A fitted model's guesses for materials that may not exist:

When amorphous Si94Al6 oxynitride with 30% N is calculated with ML-r2SCAN+rVV10 (remark: a learned potential made the glass), the per-atom formation energy is -2.30 eV/atom.
When Sr4Ga12FeSn3 (#46) is calculated with ML-r2SCAN, the E_f is -0.34 eV/atom.
When the a-SiO2/a-HfO2 heterostructure with a ternary oxide interlayer of 50 cation% Lu and 50 cation% Sc is calculated with ML-r2SCAN (remark: a learned potential made the glass; this method failed a lab check; the HfO2 is largely crystalline), the threshold voltage shift is -0.188 V.
We ran ML-r2SCAN on NbIn12IrO24 (#99) and found that its electronic dielectric permittivity εel (r2SCAN meta-GGA) is 5.61.